Learned estimates of DFT results (not first-principles results)

Formula & Symmetry & Method & Remark & Result \\
\hline
Hf3FeC4 & #65 & ML-DFT-r2SCAN & - & magnetic polarization J 0.00 T \\
SrMg2Si3H8Os4 & #150 & ML-r²SCAN shifted to the HSE06 gap & - & long-wavelength Δn 0.19 \\
YSc2Ga9 & #123 & ML-DFT-r2SCAN & - & longitudinal speed of sound 4.6 km s⁻¹ \\
NaAgBiCl7 & #58 & ML-r²SCAN+rVV10 shifted to the HSE06 gap & - & long-wavelength Δn 0.4 \\
amorphous Si62Sr31B7 oxynitride with 14% N & - & ML-r²SCAN+rVV10 & a learned potential made the glass & mean coordination of the cations 4.8 \\
La3MgAl4 & #59 & ML-DFT-r2SCAN & - & minimum unscreened ħω_p over polarizations 1.8 eV \\
Sr2Y2(B2O5)(BO3)2 & #2 & ML-DFT-r2SCAN & - & phonon band center 504 cm^-1 \\
GaCrSe4(SeH) & Cm & ML-DFT-r2SCAN & - & vibrational energy at 0 K 48 meV/atom \\